Values estimated by a neural network for real and hypothetical materials (not simulated directly)

## Sr<sub>2</sub>Al<sub>3</sub>SbTe<sub>4</sub>Se<sub>4</sub> [P6<sub>3</sub>mc, hexagonal]
ML-r2SCAN+rVV10 results
remark: without LO-TO splitting
highest Γ-point phonon frequency: 415 cm^-1

## Ru<sub>2</sub>B<sub>3</sub>/4H-SiC(000-1)
ML-DFT (r2SCAN) results
interfacial energy per unit area (γ<sub>int</sub>): 1.18 J m-2